Approximate values: calculated results with some random noise added.

The approximate HSE06 number for the metastable E(1−/2−) - E_VBM of the (H_i + La_Zr) complex in zircon-type ZrSiO4 is 3.94 eV.
In the case of the (Ti_Hf + N_O) complex in o-hafnia (Pca2_1), the metastable E(1+/0) - E_VBM from approximate r2SCAN is 0.83 eV.
Going by approximate HSE06, the metastable E(5+/4+) - E_VBM for the (N_O + Ga_Hf) complex in HZO (HfZrO4) (Pc, ordered alloy phase) (remark: Ga_Hf–N_O(+4) has rearranged away from the named sites) should be about -0.37 eV.
For Be on Al's site next to a vacancy of Al in zinc-blende AlAs (F-43m) (remark: Be_Al–v_Al can rearrange into a lower defect), approximate r2SCAN gives the metastable E(1−/2−) - E_VBM as about 0.33 eV.
The approximate HSE06 prediction for the metastable E(5+/4+) - E_VBM of C on O's site in monoclinic HfO2 (P21/c) is 1.46 eV.
When the (Ti_Zr + Mg_Zr) complex in monoclinic zirconium dioxide (P2_1/c) is treated with approximate r2SCAN, the metastable E(0/1−) - E_VBM is about 0.9 eV.
At the approximate HSE06 level, the metastable E(1−/2−) - E_VBM for the (O_i + Ti_Zr) complex in monoclinic zirconium dioxide (P2_1/c) is 2.1 eV.
Using approximate HSE06, we find that the metastable E(0/1−) - E_VBM for Mg_Zr in monoclinic zirconium dioxide (P2_1/c) is 1.4 eV.
The table lists the approximate r2SCAN metastable E(3+/2+) - E_VBM for the (Y_Zr + N_O) complex in zirconium orthosilicate (ZrSiO4) (I4_1/amd) as about 0.3 eV.
With exchange and correlation described by approximate HSE06, the metastable E(5+/4+) - E_VBM for the (Li_i + S_O) complex in monoclinic hafnia (remark: S_O–Li_i(+5) may not be converged; a level of S_O–Li_i may be missing) is 1.95 eV.
Note that the approximate HSE06 metastable E(2+/1+) - E_VBM for the (Ga_i + Al_Ga) complex in β-gallium(III) oxide (C2/m) is about 3.70 eV.
As for C on O's site next to interstitial H in HfZrO4 (Pc, an ordered alloy), the metastable E(4+/3+) - E_VBM with approximate HSE06 comes out at about 1.43 eV.
Question: For the (H_i + V_Zn) complex in cubic zinc telluride (remark: v_Zn–H_i(-3) is lower with its parts further apart), what is the metastable E(2−/3−) - E_VBM in approximate r2SCAN? Answer: 1.28 eV.
Property: metastable E(4+/3+) - E_VBM; system: the (W_In + N_O) complex in IGZO (InGaZnO4) (P2/m, ordered alloy phase); approximate HSE06 value: 2.0 eV.
Going by approximate HSE06, the metastable E(1+/0) - E_VBM for the (Si_Hf + C_O) complex in HZO (HfZrO4) (Pc, ordered alloy phase) should be 3.5 eV.
Method: approximate HSE06; property: metastable E(4+/3+) - E_VBM; structure: the (La_Zr + C_O) complex in monoclinic zirconium dioxide (P2_1/c); value: about 2.02 eV.
For a vacancy of Y next to interstitial H in cubic Y2O3 (Ia-3) (remark: the host may rearrange around v_Y–H_i(+1)), the approximate HSE06 metastable E(1+/0) - E_VBM is 1.0 eV.
System: a vacancy of As next to a vacancy of Ga in zinc-blende GaAs (F-43m); functional: approximate r2SCAN; metastable E(1−/2−) - E_VBM: -0.1 eV.
